Surrogate-model predictions

* cubic YH<sub>2</sub>(110)/trigonal MgCl<sub>2</sub>(0001) junction: surrogate r2SCAN+rVV10 (remark: this method failed a lab check: work of separation) work of separation (WoS) 0.5 J m-2
* hexagonal Zr(10-10)/orthorhombic Zr<sub>3</sub>AlN(010) junction: surrogate r2SCAN+rVV10 work of separation (WoS) 3.62 J m-2
* cubic PtAl(100)/CsCl-type SmRh(100) junction: surrogate r2SCAN+rVV10 work of separation (WoS) 3.76 J m-2
* bcc Nb(100)/tetragonal Ta<sub>4</sub>N<sub>5</sub>(001) junction: surrogate r2SCAN+rVV10 work of separation (WoS) 3.62 J m-2